Estimated by a model fitted to DFT

WB$_{2}$ (10-12) [P6$_{3}$/mmc]/PdHg (101) [P4/mmm] interface by ML-r²SCAN+rVV10 -> ideal work of separation 2.63 J/m²
FePt (001) [P4/mmm]/NbGe$_{2}$ (10-11) [P6$_{2}$22] interface by ML-r²SCAN+rVV10 -> ideal work of separation 3.92 J/m²
ZrMo$_{2}$ (100) [Fd-3m]/NiSb (10-11) [P6$_{3}$/mmc] interface by ML-r²SCAN+rVV10 -> ideal work of separation 3.65 J/m²
Fm-3m LaMg3(110) on P-3m1 Sb2Te(0001) by ML-r²SCAN+rVV10 -> ideal work of separation 1.09 J/m²
TaRu (101) [P4/mmm]/CdSe (110) [F-43m] interface by ML-r²SCAN+rVV10 (remark: this method failed a lab check: work of separation) -> ideal work of separation 1.94 J/m²
VN (100) [Fm-3m]/LaPd$_{3}$ (111) [Pm-3m] interface by ML-r²SCAN+rVV10 -> ideal work of separation 1.84 J/m²
V$_{3}$Ge (100) [Pm-3n]/Ba$_{3}$SnO (100) [Pm-3m] interface by ML-r²SCAN+rVV10 -> ideal work of separation 1.77 J/m²
TiRu (110) [Pm-3m]/TaRu (101) [P4/mmm] interface by ML-r²SCAN+rVV10 -> ideal work of separation 5.62 J/m²